Estimates, from a fitted model

Columns: ML-estimated band gap [eV]; ML-estimated ion-clamped dielectric constant; ML-estimated Young's modulus [GPa]
BiGa3Se6: 1.70, 8, 48
Sb2S0.2Se2.8: 1.16, 15, 34
H0.15Si0.85: 1.40, 11, 110
cubic Sr0.33Pb0.67Se (space group Fm-3m): 1.20, 12, 64
K0.6Rb1.4HoAg3Te4: 1.40, 7.0, 35
Na2PtSe10: 1.43, 8, 29
CeH5N2O3Sn: 3.17, 3.4, 66
CdEuSe4Si: 2.42, 5.9, 48